Estimates, from a fitted model

For each compound: ML-estimated Debye temperature [kelvin]; ML-estimated thermal conductivity [W/(m K)]; ML-estimated formation enthalpy [eV/at.]; ML-estimated rigidity modulus [GPa]; ML-estimated melting point [kelvin]
Y2SnSb4Te7S3: 190 0.56 -0.67 19.3 1041
YbCoSn5: 220 17.3 -0.35 32.9 976
CuPt2: 289 65 -0.07 74 1567
Na3La2V2Ge12: 275 2.29 -0.38 38.6 1163
LaRhSb5: 237 7.8 -0.61 38.7 1364
Ce3Ni4Si4: 322 6.8 -0.78 51 1604
TlBr3: 104 0.433 -0.58 5.7 427
TiGaRh: 335 7.7 -0.74 54 1612
tetragonal Sr2CuSeO6 (No. 87): 377 2.67 -2.0 44.5 1470
InCu2Er2Ni2O4: 325 10.3 -1.9 57 1566
Im-3m W0.98Re0.02: 383 109 -0.02 162 3606
In2FePt2: 229 13.9 -0.41 47.6 1307
Os0.9Nb0.1: 431 49.6 -0.11 232 3033
AlBr5Tl2: 109 0.326 -1.2 5.9 572
Ti3Al0.77In0.23: 449 5.9 -0.25 56 1732
VBi2: 147 5.5 -0.04 22.0 955
NaSO4·H2O: 371 1.42 -1.5 15.6 581
CsAl3H6S2O14: 513 2.61 -2.1 40.7 908
CuCeO3: 399 4.02 -2.5 57 1764
Cd2Ge: 231 12.1 0.01 25.9 711
Li3GaS3: 388 3.78 -1.3 22.9 1209
MnPSe: 305 8.1 -0.54 39.8 1225
Pd3Al12Ir4: 386 20.1 -0.8 73 1684
NaCuBaTe3: 168 3.98 -1.0 13.6 1063